# Values estimated by a neural network

Within ML-r²SCAN+rVV10, C13H21NO2 (P-1) is found to have a hole mass of 12 m_e.

Within ML-r2SCAN, Na3In3SnO8 (P1) is found to have a hole mass of 5 m_e.

Within ML-PBEsol, the (151) surface of SrCo4Ru (Cmmm) is found to have a surface energy of 1.6 J/m2.

Within ML-r2SCAN, La6Al11TaO28 (C2) is found to have a static dielectric constant of 14.

Within ML-r2SCAN, TaU2Zn6 (P6/mmm) is found to have a predicted band gap of 0.0 eV.

Within ML-r²SCAN+rVV10, the (011) surface plane of NaMgScO3 (C2/c) is found to have an ionization potential of 4.8 eV.

Within ML-r²SCAN+rVV10 with HSE06 band edges, the V3B2(100)/rhombohedral Ga2O3(0001) interface (remark: this method failed a lab check) is found to have an electron barrier of 0.6 eV.

Within ML-r²SCAN+rVV10 with HSE06 band edges, a missing Ag atom (v(Ag)) in ordered AgIn0.5Ga0.5S2 (I-4) (in the growth environment that most promotes this defect) (remark: further charges may be stable) is found to have a formation energy with Fermi level in mid gap of 0.3 eV.